Estimates, from a fitted model

Columns: ML-estimated thermal conductivity κ [W/m·K]; ML-estimated formation energy [eV/atom]
Zn2Ge0.12Si0.88: 5.1 -0.06
Ti6W3S3N10: 10.1 -1.24
BeAl1.99Cr0.01O4: 31.2 -3.43
AgZr2N3O12: 1.55 -1.27
ErPtSCl2: 1.85 -1.69
InSnTe3: 0.56 -0.28
Hf2Se5: 3.11 -1.35
AlSe: 14.3 -0.98
H8N2S: 2.34 -0.27
La0.005Sr1.995Ta2O7: 1.74 -3.31
Li2LuScF8: 3.89 -3.97
Sr0.1Ca2.9SiO5: 2.53 -3.39
monoclinic LiP2 (space group P21/c, #14): 3.41 -0.48
cubic Tl3NbTe4 (space group I-43m, #217): 0.363 -0.35
Al2Ag2Sb2O7: 1.35 -1.94
Zn15Sb6P4: 2.12 -0.20
KAsSCl2: 0.79 -1.12
Er0.05Sc0.95BO3 (space group R-3c): 16.5 -3.37
LaAl4Zn2CrSe11: 0.94 -1.10
Cs0.4Rb0.6F: 0.90 -2.88
InSbO2F4: 4.39 -2.24
Ba2Si5N8: 9.2 -1.38
Te3Pb2WO12: 0.98 -1.43
SbTeCl9: 0.70 -0.73